Calculated results with some random noise added

approximate HSE06 gives a nearest-neighbor pair of a F_i interstitial and boron substituting for gallium in wurtzite GaN (space group P63mc) (remark: B_Ga–F_i can rearrange into a lower defect; F_i can rearrange into a lower defect) a pair binding energy at total charge 0 of 1.06 eV.

approximate HSE06 gives a nearest-neighbor pair of Si substituting for B and B substituting for N in hexagonal BN (remark: B_N–Si_B(-3) may not be converged) a charge-conserving binding energy for B_N(-2) + Si_B(-1) → B_N–Si_B(-3) of 0.41 eV.

approximate HSE06 gives Ta on the W site next to a W vacancy in tungstenite (WS2) (space group P63/mmc) (remark: Ta_W–v_W(-3) may not be converged) a binding energy of the -3 complex of -0.9 eV.

approximate HSE06 predicts that a V_O vacancy beside an Al atom occupying a Zn site in InGaZnO4 (space group P2/m) (an ordered alloy) has an association energy for Al_Zn(+1) + v_O(0) → Al_Zn–v_O(+1) of 0 eV.